Rough figures, taken from calculations and perturbed at random.

This section concerns arsenic on a lattice site complexed with tin on a lattice site in α-Ge, whose pairing energy (neutral defects, positive means attraction) in approximate HSE06 is about -0.12 eV.
Approximate r2SCAN+rVV10 W_ad (unrelaxed) for monolayer GaSe on Cr(110): about 2.07 J/m2.
In the case of an interfacial Tl_Ge or Tl_Si defect in the Ge/Si(001) heterostructure (1.69×10¹⁴ per cm²), the energy difference ΔE for Ge-site substitution in the first Ge atomic layer, measured from the main interface site from approximate r2SCAN is about 0.2 eV.
At the approximate HSE06 + SOC level, the ΔE_c (second layer relative to the first layer) for germanium/Hg0.4375Zn0.5625S0.875Se0.125, strained to GaAs (110) (remark: this method failed a lab check: barrier for electrons) is about -0.28 eV.
